A fitted model's guesses for possibly hypothetical materials.

Formula & Symmetry & Case & Method & Remark & Charge-state transition level (0/+1) referenced to the VBM [eV] \\
\hline
RhSbSe & P2_13, No. 198 & Br-for-Se substitution (BrSe) & ML-HSE06 & further charges may be stable & 1.14 \\
strontium beryllium arsenide SrBe2As2 & P-3m1, No. 164 & Be vacancy (VBe) & ML-HSE06 & further charges may be stable & 0.01 \\
lithium palladium oxide Li2PdO2 & Immm, No. 71 & Cl-for-O substitution (ClO) & ML-r2SCAN with HSE06 band edges & further charges may be stable & 2.08 \\
Sr4CaO5 & I4/m & La on Ca's site & ML-r2SCAN with HSE06 band edges & further charges may be stable & 4.91 \\